Estimates, from a fitted model

Fe2W3O8 (P63mc); ML-estimated bulk modulus B; 151 GPa
cubic Mg<sub>2.7</sub>Be<sub>0.3</sub>P<sub>2</sub> [Ia-3] datasheet
ML-estimated bulk modulus K (typ.): 65 GPa